Approximate values from a learned model for possibly hypothetical materials:

compound; theory; remark; threshold shift [V]
stack with a mixed oxide of cerium (75%) and tin (25%) between amorphous SiO2 and amorphous HfO2; ML-r²SCAN; "a learned potential made the glass; this method failed a lab check; the HfO2 is largely crystalline"; -0.416
stack with a mixed oxide of vanadium (75%) and phosphorus (25%) between amorphous SiO2 and amorphous HfO2; ML-r²SCAN; "a learned potential made the glass; this method failed a lab check; the HfO2 is largely crystalline"; -0.303
stack with a mixed oxide of beryllium (75%) and strontium (25%) between amorphous SiO2 and amorphous HfO2; ML-r²SCAN; "a learned potential made the glass; this method failed a lab check; the HfO2 is largely crystalline"; -0.315
stack with a mixed oxide of samarium (75%) and niobium (25%) between amorphous SiO2 and amorphous HfO2; ML-r²SCAN; "a learned potential made the glass; this method failed a lab check; the HfO2 is largely crystalline"; -0.357
stack with a mixed oxide of holmium (50%) and titanium (50%) between amorphous SiO2 and amorphous HfO2; ML-r²SCAN; "a learned potential made the glass; this method failed a lab check; the HfO2 is largely crystalline"; -0.169
stack with a mixed oxide of magnesium (75%) and carbon (25%) between amorphous SiO2 and amorphous HfO2; ML-r²SCAN; "a learned potential made the glass; this method failed a lab check; the HfO2 is largely crystalline"; -0.355
stack with a mixed oxide of lutetium (50%) and bismuth (50%) between amorphous SiO2 and amorphous HfO2; ML-r²SCAN; "a learned potential made the glass; this method failed a lab check; the HfO2 is largely crystalline"; -0.509
stack with a mixed oxide of holmium (75%) and promethium (25%) between amorphous SiO2 and amorphous HfO2; ML-r²SCAN; "a learned potential made the glass; this method failed a lab check; the HfO2 is largely crystalline"; -0.395
stack with a mixed oxide of radium (75%) and gallium (25%) between amorphous SiO2 and amorphous HfO2; ML-r²SCAN; "a learned potential made the glass; this method failed a lab check; the HfO2 is largely crystalline"; -0.905
stack with a mixed oxide of gallium (50%) and germanium (50%) between amorphous SiO2 and amorphous HfO2; ML-r²SCAN; "a learned potential made the glass; this method failed a lab check; the HfO2 is largely crystalline"; 0.069
stack with a mixed oxide of beryllium (50%) and protactinium (50%) between amorphous SiO2 and amorphous HfO2; ML-r²SCAN; "a learned potential made the glass; this method failed a lab check; the HfO2 is largely crystalline"; -0.064
stack with a mixed oxide of calcium (75%) and scandium (25%) between amorphous SiO2 and amorphous HfO2; ML-r²SCAN; "a learned potential made the glass; this method failed a lab check; the HfO2 is largely crystalline"; -0.694
stack with a mixed oxide of scandium (75%) and europium (25%) between amorphous SiO2 and amorphous HfO2; ML-r²SCAN; "a learned potential made the glass; this method failed a lab check; the HfO2 is largely crystalline"; -0.186
stack with a mixed oxide of aluminum (50%) and lutetium (50%) between amorphous SiO2 and amorphous HfO2; ML-r²SCAN; "a learned potential made the glass; this method failed a lab check; the HfO2 is largely crystalline"; -0.091
stack with a mixed oxide of titanium (75%) and actinium (25%) between amorphous SiO2 and amorphous HfO2; ML-r²SCAN; "a learned potential made the glass; this method failed a lab check; the HfO2 is largely crystalline"; -0.238
stack with a mixed oxide of beryllium (50%) and yttrium (50%) between amorphous SiO2 and amorphous HfO2; ML-r²SCAN; "a learned potential made the glass; this method failed a lab check; the HfO2 is largely crystalline"; -0.192